Machine-learning estimates for possibly hypothetical materials (not calculations)

When trigonal Sm2O2Se(01-11) grown on cubic SrZrO3(110) is calculated with ML-r²SCAN+rVV10 with HSE06 band edges (remark: 4f levels left out), the band offset VBM(Sm2O2Se) − VBM(SrZrO3) is 2.01 eV.

We ran ML-r²SCAN+rVV10 with HSE06 band edges on orthorhombic InGaN2(010) [wurtzite (10-10)] grown on cubic MgS(100), lattice match 2 and found that its band offset VBM(InGaN2) − VBM(MgS) is 0.24 eV.